Estimated by a model fitted to DFT

ML-r²SCAN+rVV10 gives RbCaF$_3$(110) [Pm-3m] covered by TiTc(110) [Pm-3m] (remark: this method failed a lab check: work of separation) an ideal work of separation (W$_{sep}$) of 0.81 J/m².
ML-r²SCAN+rVV10 predicts that Fm-3m ThSe(100) on Cmcm Sr3Sn2O7(100) (remark: this method failed a lab check: work of separation) has an ideal work of separation (W$_{sep}$) of 1.46 J/m².
ML-r²SCAN+rVV10 gives Nb$_3$Te(110) [Pm-3n] covered by Au(111) [Fm-3m] an ideal work of separation (W$_{sep}$) of 4.23 J/m².
ML-r²SCAN+rVV10 predicts that KZnF$_3$(110) [Pm-3m] covered by Sr$_2$Ta$_2$O$_7$(010) [Cmcm] has an ideal work of separation (W$_{sep}$) of 0.78 J/m².
ML-r²SCAN+rVV10 predicts that HfGeO$_4$(001) [I4$_1$/a] covered by Ta$_4$N$_5$(001) [I4/m] (remark: this method failed a lab check: work of separation) has an ideal work of separation (W$_{sep}$) of 2.16 J/m².
ML-r²SCAN+rVV10 gives NbAs(001) [I4$_1$md] covered by Mo$_3$Al$_2$C(100) [P4$_1$32] an ideal work of separation (W$_{sep}$) of 4.55 J/m².
ML-r²SCAN+rVV10 predicts that Ba$_2$ZnBi$_2$(110) [Ibam] covered by Be(0001) [P6$_3$/mmc] (remark: this method failed a lab check: work of separation) has an ideal work of separation (W$_{sep}$) of 0.93 J/m².
ML-r²SCAN+rVV10 gives Pd$_2$Ge(11-21) [P-62m] covered by Pd(111) [Fm-3m] an ideal work of separation (W$_{sep}$) of 3.55 J/m².
ML-r²SCAN+rVV10 gives the Ce(001)/pseudobrookite-type Ta$_3$N$_5$(011) interface (remark: this method failed its lab check) a separation work of 2.95 J/m².
ML-r²SCAN+rVV10 predicts that a rhombohedral GeSb2Te4 (0001)/rhombohedral RbLaS2 (0001) junction has an ideal work of separation (W$_{sep}$) of 0.25 J/m².
ML-r²SCAN+rVV10 predicts that GaN(10-10) [P6$_3$mc] covered by Ti$_3$AlC$_2$(0001) [P6$_3$/mmc] (remark: this method failed a lab check: work of separation) has an ideal work of separation (W$_{sep}$) of 3.98 J/m².
ML-r²SCAN+rVV10 gives NaYS$_2$(0001) [R-3m] covered by CdS(0001)B [P6$_3$mc] an ideal work of separation (W$_{sep}$) of 1.14 J/m².
ML-r²SCAN+rVV10 gives InF$_3$(10-14) [R-3c] covered by Pb(111) [Fm-3m] (remark: this method failed a lab check: work of separation) an ideal work of separation (W$_{sep}$) of 0.83 J/m².
ML-r²SCAN+rVV10 predicts that HoN(100) [Fm-3m] covered by Ba$_2$ZnAs$_2$(010) [Ibam] has an ideal work of separation (W$_{sep}$) of 0.66 J/m².
ML-r²SCAN+rVV10 predicts that Nb(110) on TiSi2(010) (C54 structure) (remark: this method has passed no lab check, and failed one on pairs that react) has a separation work of 3.93 J/m².
ML-r²SCAN+rVV10 gives LuPO$_4$(110) [I4$_1$/amd] covered by NiB(010) [Cmcm] (remark: this method failed a lab check: work of separation) an ideal work of separation (W$_{sep}$) of 0.52 J/m².